Machine-learning estimates, not calculations

compound; space group; case; functional; remark; result
baddeleyite-type HfO₂; -; Si_{O}–Oᵢ pair; estimated HSE06; shallow levels aren't counted; E(2-/4-) - E_VBM 4.3 eV
Si; -; Cᵢ–Siᵢ pair; surrogate HSE06; -; binding energy for (Cᵢ–Siᵢ)⁺ formed from Cᵢ⁰ + Siᵢ⁺ (energy released on pairing) 3.22 eV
zinc-blende Si₀.₅Ge₀.₅; -; C_{Ge}–F_{Si} pair, alloy with ordered site occupancy; surrogate HSE06; -; binding energy for neutral defects (energy released on pairing) 0.93 eV
GaN; -; S_{N}–Beᵢ pair; estimated HSE06; -; binding energy for (S_{N}–Beᵢ)⁺ formed from S_{N}⁺ + Beᵢ²⁺ + 2 e⁻ (energy released on pairing) -0.38 eV
GaAs; -; Cᵢ–Nᵢ pair; estimated HSE06; -; binding energy for neutral defects (energy released on pairing) 1.87 eV
cubic Y2O3; Ia-3; Na on Y's site next to Si on Y's site; surrogate HSE06; shallow levels aren't counted; E(0/-) - E_VBM 1.26 eV
tetragonal SrTiO3; I4/mcm; Ca on Ti's site next to Zr on Ti's site; surrogate HSE06; shallow levels aren't counted; E(+/0) - E_VBM 0.44 eV
zircon-type ZrSiO₄; -; Mo_{Si}–Mo_{Zr} pair; surrogate HSE06; -; binding energy for (Mo_{Si}–Mo_{Zr})⁰ formed from Mo_{Si}⁰ + Mo_{Zr}⁰ (energy released on pairing) 0.69 eV
Ge; -; Se_{Ge}–Niᵢ pair; ML-estimated HSE06; shallow levels aren't counted; E(+/0) - E_VBM 0.74 eV
hexagonal BN; -; Be_{B}–Ge_{B} pair; ML-HSE06; -; binding energy for (Be_{B}–Ge_{B})²⁻ formed from Be_{B}⁻ + Ge_{B}⁻ (energy released on pairing) -0.38 eV
AlN; -; As_{N}–Hf_{Al} pair; ML-predicted HSE06; -; binding energy for Fermi level at the conduction band minimum (energy released on pairing) 0.75 eV
InP; -; P_{In}–Re_{In} pair; ML-HSE06; shallow levels aren't counted; E(2+/+) - E_VBM 0.89 eV